Calculated results with some random noise added

A complex of Zr-site Ta and an interstitial H atom (Ta_Zr–Hᵢ) in m-ZrO₂ was studied in approximate HSE06 hybrid DFT, where its pair binding energy for Ta_Zr⁰ + Hᵢ⁻ -> (Ta_Zr-Hᵢ)⁻ (isolated defects minus complex) equals -0.22 eV. Within approximate HSE06 hybrid DFT, a complex of O-site S and an interstitial H atom (S_O–Hᵢ) in ZnO is found to have a pair binding energy for Fermi energy at the conduction band edge (isolated defects minus complex) of 0.44 eV. Within approximate HSE06 hybrid DFT, a complex of Hf-site W and an interstitial H atom (W_Hf–Hᵢ) in ordered Hf₀.₅Zr₀.₅O₂ (Pc) (an ordered alloy) is found to have a (+/0) defect level above the top of the valence band of 3.32 eV. A complex of Sn-site Na and an interstitial H atom (Na_Sn–Hᵢ) in α-SnO (P4/nmm) was studied in approximate HSE06 hybrid DFT, where its pair binding energy for Na_Sn⁻ + Hᵢ⁺ -> (Na_Sn-Hᵢ)⁰ (isolated defects minus complex) equals 0.45 eV. A complex of Hf-site Mg and Hf-site Ta (Mg_Hf–Ta_Hf) in HfO₂ (Pca2₁) was studied in approximate HSE06 hybrid DFT (remark: some electrons of Mg_Hf–Ta_Hf(-6) may be the host's own; Mg_Hf–Ta_Hf(-6) may not be converged; some electrons of Ta_Hf(-4) may be the host's own), where its pair binding energy for Mg_Hf²⁻ + Ta_Hf⁴⁻ -> (Mg_Hf-Ta_Hf)⁶⁻ (isolated defects minus complex) equals -1.12 eV. Within approximate HSE06 hybrid DFT, Ar migration by the interstitial mechanism in La2O3 (P-3m1) (hexagonal, charge 0) is found to have a 2D migration barrier in the (0 0 1) plane of 0.52 eV. Within approximate HSE06 hybrid DFT, a complex of C at a substitutional site and S at a substitutional site (C_Si–S_Si) in Si is found to have a pair binding energy for Fermi energy at the conduction band edge (isolated defects minus complex) of 1.3 eV. Within approximate r2SCAN meta-GGA, P migration by the interstitial mechanism in TiO2 (P42/mnm) (rutile, charge +5) (remark: In r2SCAN a form with the displaced host atom further from the guest, or the host further rearranged, lies up to 0.5 eV below the lowest compact form) is found to have a migration barrier along [0 0 1] of 0.4 eV. A complex of Ge-site B and a missing Si atom (B_Ge–v_Si) in zinc-blende Si₀.₅Ge₀.₅ (F4̄3m) (an ordered alloy) was studied in approximate HSE06 hybrid DFT, where its pair binding energy for B_Ge⁻ + v_Si⁻ -> (B_Ge-v_Si)²⁻ (isolated defects minus complex) equals -0.35 eV. Within approximate HSE06 hybrid DFT, Hf on Ge's site next to interstitial H in α-quartz GeO2 (P3121) (remark: the host may rearrange around Hf_Ge–H_i(-1); the host may rearrange around H_i(-1)) is found to have a pair binding energy for Hf_Ge⁰ + Hᵢ⁻ -> (Hf_Ge-Hᵢ)⁻ (isolated defects minus complex) of 0.42 eV. Taᵢ migration in θ-Al₂O₃ (q = +2, unpaired electrons: 1) was studied in approximate r2SCAN meta-GGA, where its migration barrier along [0 0 1] equals 2.04 eV. Ga-vacancy-assisted migration of Ga-site Zn in GaSb (q = -4) was studied in approximate r2SCAN meta-GGA (remark: The guest and the vacancy have formal charges of one sign, so they may repel, and be kept together only by the definition), where its ΔEm for 3D migration equals 1.73 eV. Within approximate HSE06 hybrid DFT, a complex of Al-site Be and Al-site Mg (Be_Al–Mg_Al) in AlN is found to have a pair binding energy for Fermi energy at mid-gap (isolated defects minus complex) of -0.75 eV. Within approximate HSE06 hybrid DFT, a complex of S-site P and a missing Mo atom (P_S–v_Mo) in 2H-MoS₂ (P6₃/mmc) (remark: P_S–v_Mo(-3) may not be converged; P_S–v_Mo can rearrange into a lower defect) is found to have a (2-/3-) defect level above the top of the valence band of 1.24 eV. A complex of Ga-site B and a missing Ga atom (B_Ga–v_Ga) in GaN was studied in approximate HSE06 hybrid DFT (remark: B_Ga–v_Ga can rearrange into a lower defect), where its pair binding energy for B_Ga⁰ + v_Ga³⁻ -> (B_Ga-v_Ga)³⁻ (isolated defects minus complex) equals 0.4 eV. A complex of As-site C and a missing Ga atom (C_As–v_Ga) in GaAs was studied in approximate HSE06 hybrid DFT (remark: C_As–v_Ga can rearrange into a lower defect; v_Ga can rearrange into a lower defect), where its pair binding energy for C_As⁻ + v_Ga²⁻ -> (C_As-v_Ga)³⁻ (isolated defects minus complex) equals -1.07 eV. A complex of N-site C and an interstitial O atom (C_N–Oᵢ) in beta-Si₃N₄ (P6₃/m) was studied in approximate HSE06 hybrid DFT, where its pair binding energy for neutral pair from neutral constituents (isolated defects minus complex) equals 1.89 eV. Zn-vacancy-assisted migration of Zn-site Na in ZnTe (q = -3) was studied in approximate HSE06 hybrid DFT (remark: The guest and the vacancy have formal charges of one sign, so they may repel, and be kept together only by the definition; In r2SCAN a form with the empty site further from the guest, or the host further rearranged, lies up to 0.2 eV below the lowest compact form), where its ΔEm for 3D migration equals 1.29 eV. Within approximate HSE06 hybrid DFT, a complex of Si-site Sn and an interstitial Li atom (Sn_Si–Liᵢ) in low quartz (SiO₂) is found to have a pair binding energy for Sn_Si⁻ + Liᵢ⁺ -> (Sn_Si-Liᵢ)⁰ (isolated defects minus complex) of 1.26 eV. Within approximate HSE06 hybrid DFT, a complex of Si-site Al and Si-site B (Al_Si–B_Si) in HfSiO₄ (I4₁/amd) (remark: Al_Si–B_Si can rearrange into a lower defect) is found to have a (0/-) defect level below the bottom of the conduction band of 5.48 eV. Within approximate HSE06 hybrid DFT, a complex of In-site Sn and a missing In atom (Sn_In–v_In) in InP (remark: Sn_In–v_In(0) can rearrange into a lower defect; Sn_In–v_In can rearrange into a lower defect; v_In can rearrange into a lower defect) is found to have a pair binding energy for Sn_In⁺ + v_In⁻ -> (Sn_In-v_In)⁰ (isolated defects minus complex) of 0.59 eV. Within approximate HSE06 hybrid DFT, a complex of Cd-site In and Cd-site In (In_Cd–In_Cd) in CdTe is found to have a pair binding energy for In_Cd⁺ + In_Cd⁺ -> (In_Cd-In_Cd)²⁺ (isolated defects minus complex) of -0.28 eV. A complex of In at a substitutional site and S at a substitutional site (In_Ge–S_Ge) in Ge was studied in approximate HSE06 hybrid DFT (remark: a level of In_Ge–S_Ge(-1) may be missing), where its pair binding energy for In_Ge⁻ + S_Ge⁰ -> (In_Ge-S_Ge)⁻ (isolated defects minus complex) equals 0.77 eV. A complex of Zr-site La and Zr-site Y (La_Zr–Y_Zr) in zircon (ZrSiO₄) was studied in approximate HSE06 hybrid DFT, where its pair binding energy for neutral pair from neutral constituents (isolated defects minus complex) equals 0.96 eV. Within approximate r2SCAN meta-GGA, Si-vacancy-assisted migration of Si-site Bi in 4H-SiC (q = +1, unpaired electrons: 2) is found to have a 2D migration barrier in the (0 0 1) plane of 6.79 eV. Within approximate HSE06 hybrid DFT, Cl on S's site next to a vacancy of W in 2H-WS2 (P63/mmc) is found to have a pair binding energy for Cl_S⁺ + v_W²⁻ -> (Cl_S-v_W)⁻ (isolated defects minus complex) of 2.72 eV. A complex of La-site Ca and O-site N (Ca_La–N_O) in rhombohedral AlLaO₃ was studied in approximate HSE06 hybrid DFT (remark: Ca_La–N_O(+5) may not be converged), where its (5+/4+) defect level above the top of the valence band equals -0.03 eV. A complex of In-site Mo and an interstitial H atom (Mo_In–Hᵢ) in cubic In₂O₃ was studied in approximate HSE06 hybrid DFT, where its pair binding energy for Mo_In³⁺ + Hᵢ⁺ -> (Mo_In-Hᵢ)⁴⁺ (isolated defects minus complex) equals -0.65 eV. In on Ga's site next to S on O's site in beta-Ga2O3 (C2/m) was studied in approximate HSE06 hybrid DFT (remark: In_Ga–S_O(+4) may not be converged), where its (4+/2+) defect level below the bottom of the conduction band equals 2.6 eV. Within approximate r2SCAN meta-GGA, Al-vacancy-assisted migration of Al-site Si in Al is found to have a ΔEm for 3D migration of 0.69 eV. Pᵢ migration in bixbyite Sc₂O₃ (q = -1) was studied in approximate r2SCAN meta-GGA, where its ΔEm for 3D migration equals 1.43 eV. A complex of Mg-site B and O-site F (B_Mg–F_O) in MgO was studied in approximate HSE06 hybrid DFT (remark: B_Mg–F_O can rearrange into a lower defect), where its (0/-) defect level below the bottom of the conduction band equals 0.08 eV.